# Predictions of a model fitted to DFT for known or invented materials

crystal	space group	functional	magnetisation [T]
CrTeSe	C2/m, No. 12	ML-r2SCAN+rVV10	0.41